CsTaS3 (101) surface in No. 62, from the bulk band edges
functional: ML-HSE06
ionization potential: 5.69 eV

YAu4S8 (001) surface in No. 64
functional: ML-RPBE
RPBE-calculated nitrogen adsorption energy ΔE_N*: 1.61 eV

KZr2O2N in P-6m2, neutral K vacancy, K-rich
functional: ML-r²SCAN
defect formation energy: 0.45 eV

TiCoVCu in No. 216
functional: ML-r²SCAN
shear modulus G: 64 GPa